Estimates, from a fitted model

# ML-estimated high-frequency dielectric constant; ML-estimated highest phonon frequency ω_max [cm^-1]; ML-estimated Debye temperature [K]; ML-estimated compression modulus [GPa]
BaTi7Cu3N2O15 = 6.0, 901, 490, 141
Hf6AuN9 = 8.3, 763, 400, 221
Dy2SeS2 = 6.2, 287, 260, 68
Ba4Ca2CrP5 = 8.4, 374, 250, 43.1
Ga2Fe0.91Cu0.09S4 = 6.3, 428, 300, 47.0
EuBe2P2 (P-3m1, #164) = 9.6, 532, 450, 72
Nd3AlS6 = 6.5, 419, 300, 74
LuSbO4 = 3.82, 781, 410, 171
CoAgS2 = 10.7, 402, 270, 86
Li2SnI6 = 4.81, 264, 130, 13.8
InCl3 = 3.16, 309, 170, 13.4
Al4Cu3Pb2O11 = 4.05, 837, 380, 88
K3ClO = 2.49, 286, 270, 23.1
SrLiEr3As3P = 9.9, 341, 270, 64
K2Co3S4 = 5.4, 401, 250, 31.9
Co4P2O7 = 3.63, 961, 450, 109
FeH5Se4O8 = 3.62, 2045, 280, 30.6
Sc0.95Y0.05CuCa0.01O2 = 4.90, 716, 440, 144
TiSe0.4O1.6 = 7.5, 675, 430, 95
Hf4P2O5 = 6.8, 632, 420, 176
Ba0.4508Sr0.5292Fe2.01O4 = 4.08, 808, 370, 86
YXe2F7 = 2.47, 596, 190, 20.7
KSi3 = 10.8, 533, 380, 37.9
Ni5W4Br2O12 = 5.00, 775, 310, 82
Ba2Fe12O22Zn2 = 4.93, 757, 470, 146
Cs0.2Rb0.8F = 2.03, 181, 210, 27.6
ZnCr2Te4 = 10.6, 251, 220, 57
Al0.71In0.29N = 4.66, 770, 670, 179
K0.92Na0.08C2N3 = 2.62, 2368, 300, 22.6
Pd(MoO4)2 = 5.4, 944, 290, 37.9
Cs2CoAgBr5 = 3.48, 212, 130, 17.1
BiScTeSe2 = 14.4, 235, 190, 41.4